# A fitted model's guesses for materials that may not exist (not first-principles results)

Q: What does ML-r2SCAN give for Rb6Pa2Fe2As4Pb2O23 (P21)?
A: The predicted energy gap is 1.3 eV.